A fitted model's guesses for possibly hypothetical materials.

compound; method; remark; E_c − E_F at the interface [eV]
ThNi2 (0001)/WO3 (001) contact; ML-r2SCAN+rVV10 with HSE06 band edges; this method failed a lab check; -1.02
TiRu (100)/cubic ZrO2 (111) contact; ML-r2SCAN+rVV10 with HSE06 band edges; this method failed a lab check; 1.06
Ag (111)/Ca2AsI (10-11) contact; ML-r2SCAN+rVV10 with HSE06 band edges; this method failed a lab check; 1.00
CoAl (100)/rhombohedral Ga2O3 (0001) contact; ML-r2SCAN+rVV10 with HSE06 band edges; this method failed a lab check; 0.64
Ag (100)/hexagonal BN (0001) contact; ML-r2SCAN+rVV10 with HSE06 band edges; this method failed a lab check; 2.33
Pm-3m ScPt3(100) on R-3c GaF3(10-14); ML-r2SCAN+rVV10 with HSE06 band edges; this method failed a lab check; 1.72
PtIn2 (111)/K3Sb (0001) contact, lattice match 2; ML-r2SCAN+rVV10 with HSE06 band edges; this method failed a lab check; 0.05
Ru5Si3 (110)/MoO3 (100) contact; ML-r2SCAN+rVV10 with HSE06 band edges; this method failed a lab check; 0.23
Cu (111)/MgGeN2 (010) contact; ML-r2SCAN+rVV10 with HSE06 band edges; this method failed a lab check; 1.90
P4/nmm ZrSiSe(001) on I4/mmm K2HgO2(001); ML-r2SCAN+rVV10 with HSE06 band edges; this method failed a lab check; 2.72
Cu3Au (111)/monoclinic HfZrO4 (001) [ferroelectric hafnia (100)] contact; ML-r2SCAN+rVV10 with HSE06 band edges; this method failed a lab check; 1.56
P63/mmc Hf(10-11) on Pnma Sb2Se3(101); ML-r2SCAN+rVV10 with HSE06 band edges; this method failed a lab check; 0.53
NiB (010)/CdTe (100) contact; ML-r2SCAN+rVV10 with HSE06 band edges; this method failed a lab check; 0.59
Ti3Al (20-21)/Cu2HgGeS4 (001) contact; ML-r2SCAN+rVV10 with HSE06 band edges; this method failed a lab check; 0.55
Mg (10-10)/InGaAs2 (112) [zincblende (110)] contact; ML-r2SCAN+rVV10 with HSE06 band edges; this method failed a lab check; 0.02
Pb (111)/BiNbO4 (010) contact; ML-r2SCAN+rVV10 with HSE06 band edges; this method failed a lab check; 1.33